ordered Cd0.875Zn0.125Te [No. 216], point defect Li_{Cd} by ML-HSE06 hybrid DFT (remark: further charges may be stable) -> (0/-) thermodynamic transition level below the conduction band edge 1.55 eV
ZrInSn [No. 139] by ML-r2SCAN meta-GGA -> imaginary part of the dielectric function at 633 nm 22.8